* SrThS3 in Pnma: ML-r2SCAN and r2SCAN+rVV10 static permittivity 17.6
* Gd2Mg6Nb2O16Zr in Cm, no. 8: ML-r2SCAN meta-GGA static permittivity 22.0
* F5PdV in P4212, no. 90: ML-r2SCAN+U and HSE06 static permittivity 5.86
* Bi2CaCl6V in R3, no. 146: ML-r2SCAN+U and HSE06 static permittivity 9.7